Surrogate-model predictions for real and hypothetical materials (not simulated directly)

monoclinic BaScGe₂ in C2/m by ML-r2SCAN+rVV10 => E_f -0.7 eV/atom
film of a-B₀.₆Tb₀.₄O₁.₅ on monolayer MoSe₂ by ML-r2SCAN with hybrid band edges (remark: a learned potential made the glass; this method failed a lab check; 4f levels left out) => electron barrier from the semiconductor into the insulator 2.8 eV